Formula; Symmetry; Case; Functional; Remark; Result
Pr2Hf6Pb2O19; P-1; -; ML-r2SCAN; -; static dielectric constant 23.5
RuB₂(110) [Pmmn]/KF(100) [Fm-3m] interface; -; -; ML-r2SCAN+rVV10 with HSE06 band edges; this method failed a lab check; electron barrier 4.74 eV
LaLiO₃; Pbcm; -; ML-r2SCAN; -; static dielectric constant 15.6
glassy S₈₀P₂₀; -; -; ML-r2SCAN+D3; a learned potential made the glass; estimated gap without tail states 2.46 eV
TlMo₃Te₃; P6₃/m; neutral V_Mo defect, Mo-rich conditions; ML-r2SCAN; -; formation energy 1.57 eV
MoO₃(100) [Pnma]/Cu₂ZnGeS₄(001) [I-42m] interface; -; -; ML-r2SCAN+rVV10 with HSE06 band edges; -; valence offset (film less substrate) -2.31 eV
P-3m1 CaZn2P2(0001) on P-3m1 Ge2Sb2Te5(0001); -; -; ML-r2SCAN+rVV10 with HSE06 band edges; -; valence offset (film less substrate) 0.19 eV
C2H10ClN2O2P; P21; -; ML-HSE06; -; electronic permittivity 2.43
Cd₂SeS; P-4m2; -; ML-r2SCAN; without LO-TO splitting; highest zone-center phonon 257 cm⁻¹
glassy Al₂O₃–SiO₂–ZrO₂ (43.9 mol% Al₂O₃, 40.3 mol% SiO₂, 15.8 mol% ZrO₂); -; -; ML-r2SCAN+rVV10; a learned potential made the glass; Young's modulus 120 GPa
Ra₆BiAs₂; C2/m; -; ML-r2SCAN+D4; -; shear modulus 5.9 GPa
Fr2Rb3NaInBi3; Pmmm; (010) surface; ML-r2SCAN+rVV10; -; surface energy 0.27 J/m²